formula, method, remark, unrelaxed work of separation [J/m²]
HfO2/crystalline RhW interface, ML-r2SCAN, a learned potential made the glass, 2.6
"HfSiO4/crystalline TaAlN2 interface, with 2 O/nm² at the interface", ML-r2SCAN, a learned potential made the glass, 2.2
SiO2/La3Mo interface, ML-r2SCAN, a learned potential made the glass, 2.6
"Al2O3/crystalline NbZr interface, with 4.5 O/nm² at the interface", ML-r2SCAN, a learned potential made the glass, 2.6
HfO2/HfW interface, ML-r2SCAN, a learned potential made the glass, 3.7
Be3Bi on amorphous SiO2, ML-r2SCAN, a learned potential made the glass, 0.5
"ZrO2/AgMn interface, with 4.5 O/nm² at the interface", ML-r2SCAN, a learned potential made the glass, 2.5
Al2O3/Ba3Y interface, ML-r2SCAN, a learned potential made the glass, 2.7
"ZrO2/CaIr interface, with 7 O/nm² at the interface", ML-r2SCAN, a learned potential made the glass, 3.2
crystalline Ti3HfN4 on amorphous ZrO2 with 7 O/nm² between them, ML-r2SCAN, a learned potential made the glass, 4.9
Sn3Ir on amorphous HfO2, ML-r2SCAN, a learned potential made the glass, 0.4
Cu3Al on amorphous Al2O3 with 7 O/nm² between them, ML-r2SCAN, a learned potential made the glass, 3.4
Al2O3/Sr3Mn interface, ML-r2SCAN, a learned potential made the glass, 2.5
"HfSiO4/crystalline TiWN2 interface, with 2 O/nm² at the interface", ML-r2SCAN, a learned potential made the glass, 2.2
"Al2O3/Mn3Co interface, with 7 O/nm² at the interface", ML-r2SCAN, a learned potential made the glass, 1.9
Al2O3/SrPt interface, ML-r2SCAN, a learned potential made the glass, 1.7